A fitted model's guesses for real and hypothetical materials (not first-principles results).

We ran ML-r2SCAN+U on TiP15O24 (P1) and found that its K is 15 GPa.
We ran ML-r2SCAN on FeCu4Pt3Au (I4/mmm) and found that its K is 199 GPa.
When TiSnSi (Fdd2) is calculated with ML-r2SCAN, the K is 108 GPa.
When BaNiSn2Ge (I4mm) is calculated with ML-r2SCAN, the K is 66 GPa.
We ran ML-r2SCAN on ZnGeAs (C2/m) and found that its K is 53 GPa.
When Mg3Cu2Zn (P4/mmm) is calculated with ML-r2SCAN, the K is 69 GPa.
When Cu4NW5 (Cc) is calculated with ML-r2SCAN, the K is 262 GPa.
We ran ML-r2SCAN on AcCd2Al2 (I4/mmm) and found that its K is 64 GPa.
When Mn6Al3AgRh3 (P-6m2) is calculated with ML-r2SCAN, the K is 127 GPa.
We ran ML-r2SCAN+rVV10 on Ni2AlSe6 (Pmmm) and found that its K is 63 GPa.
When Al4PdTa3 (Pmmm) is calculated with ML-r2SCAN, the K is 166 GPa.
When CaIr4As12 (Im-3) is calculated with ML-r2SCAN, the K is 136 GPa.